Estimated by a model fitted to DFT

compound & system & theory & result \\
\hline
monoclinic hafnium oxide & lithium-tantalum pair (Li$_\text{i}$–Ta$_\text{Hf}$) & ML-DFT-HSE06 & binding energy for Ta$_\text{Hf}$′ + Li$_\text{i}^{×}$ -> (Ta$_\text{Hf}$-Li$_\text{i}$)′ (positive means attraction) 0.42 eV \\
4H-silicon carbide & manganese-boron pair (Mn$_\text{i}$–B$_\text{C}$) & ML-predicted DFT-HSE06 & binding energy for neutral pair from neutral constituents (positive means attraction) 2.67 eV \\